Surrogate-model predictions for materials that may not exist

| crystal | space group | case | theory | result |
|---|---|---|---|---|
| Be$_{7}$Ti$_{3}$Si$_{2}$ | R3m | (11-23) face | ML-DFT (r2SCAN) | meta-GGA (r2SCAN) adsorption energy for *O -3.09 eV |
| CdHf$_{2}$C | P6$_{3}$/mmc | (10-13) face | ML-RPBE | ΔE$_{ads}$(CO) at the RPBE level -2.28 eV |
| RuFe$_{7}$O$_{12}$ | R3 | (2-1-13) face | an ML model of the study of adsorption in HSE06 (starting from r²SCAN's structures) | HSE06 adsorption energy of H -1.21 eV |
| BiSn$_{4}$Mg$_{8}$ | Pmc2$_{1}$ | (1 0 2) face | ML-RPBE | H adsorption energy (RPBE) -0.19 eV |
| WVYLiO$_{6}$ | P-1 | (0 1 -1) face | an ML model of the study of adsorption in HSE06 (starting from r²SCAN's structures) | ΔE$_{ads}$(CO) at the HSE06 level -0.98 eV |
| In$_{2}$AuLi | Fm-3m | (1 1 0) face | an ML model of the study of adsorption in HSE06 (starting from r²SCAN's structures) | HSE06 adsorption energy of O 0.13 eV |
| Ir$_{2}$Ge$_{5}$ | C2/c | (1 1 -1) face | an ML model of the study of adsorption in HSE06 (starting from r²SCAN's structures) | HSE06 adsorption energy of F -0.53 eV |
| MgCoGe | R-3m | (02-21) face | ML-RPBE | ΔE$_{ads}$(CO) at the RPBE level -1.72 eV |
| Hf3Zr9Cr12BiTe32 | P-4m2 | (111) surface | ML-RPBE | H adsorption energy (RPBE) -0.42 eV |
| OsCaO$_{3}$ | Pnma | (0 1 0) face | ML-RPBE | H adsorption energy (RPBE) -0.65 eV |
| CoHfSi$_{3}$ | Cmmm | (0 2 1) face | an ML model of the study of adsorption in HSE06 (starting from r²SCAN's structures) | ΔE$_{ads}$(NH$_{3}$) at the HSE06 level -1.19 eV |
| WZn$_{3}$N$_{4}$ | Pmn2$_{1}$ | (0 1 0) face | an ML model of the study of adsorption in HSE06 (starting from r²SCAN+rVV10's structures) | ΔE$_{ads}$(CO) at the HSE06 level -0.42 eV |
| Pd11Co11Al20Te2 | P-4m2 | (001) surface | ML-DFT (r2SCAN) | meta-GGA (r2SCAN) adsorption energy for *O 2.05 eV |
| Rh2AsS | Pmn21 | (001) surface | ML-DFT (r2SCAN) | meta-GGA (r2SCAN) adsorption energy for *S -0.40 eV |
| GaLa$_{4}$Te$_{3}$ | Pm-3m | (1 0 0) face | ML-RPBE | N adsorption energy (RPBE) -0.74 eV |
| SnZn$_{5}$Y$_{6}$ | Cmmm | (1 0 0) face | ML-RPBE | O adsorption energy (RPBE) -2.70 eV |
| CoRh$_{2}$S$_{4}$ | C2/m | (1 0 0) face | an ML model of the study of adsorption in HSE06 (starting from r²SCAN's structures) | HSE06 adsorption energy of S -0.74 eV |
| BiRhSc$_{4}$ | P2$_{1}$/m | (1 0 0) face | ML-RPBE | C adsorption energy (RPBE) 1.53 eV |
| Hf$_{2}$Cd$_{2}$SbP$_{3}$ | C2 | (1 1 1) face | an ML model of the study of adsorption in HSE06 (starting from r²SCAN+rVV10's structures) | ΔE$_{ads}$(CO) at the HSE06 level -0.94 eV |
| Hf$_{6}$BAs$_{2}$ | P-62m | (0001) face | ML-RPBE | O adsorption energy (RPBE) -3.48 eV |
| Mg$_{4}$YSi | Cmmm | (1 1 0) face | ML-RPBE | ΔE$_{ads}$(CO) at the RPBE level -0.71 eV |
| Au$_{3}$W$_{2}$Mo$_{6}$Ga$_{2}$ | R-3m | (10-11) face | ML-DFT (r2SCAN) | meta-GGA (r2SCAN) adsorption energy for *C 1.87 eV |
| TaTi$_{5}$C$_{3}$ | C2/m | (1 0 0) face | ML-BEEF-vdW, on RPBE's structures | energy of adsorption E$_{ad}$ of hydrogen at the BEEF-vdW level -1.16 eV |
| Ag8Ga | I4/mmm | (116) surface | ML-DFT (r2SCAN) | r²SCAN adsorption energy of CO -0.39 eV |